# Predictions of a model fitted to DFT for real and hypothetical materials

[ML-r2SCAN+U] Na2NiAlO4 (Pmn21): hole mass = 5.8 m_e